ML-r2SCAN+rVV10 predicts that Sr₆Si₂SbF (P6̄m2, hexagonal) has an effective mass of electrons of 0.28 m₀.
an ML model of the study of adsorption in HSE06 (starting from r2SCAN's structures) predicts that a (021)-oriented Hf₃NaS₄ surface (Cmmm, orthorhombic) has an energy of oxygen adsorption with the Heyd–Scuseria–Ernzerhof (HSE06) functional of -1.46 eV.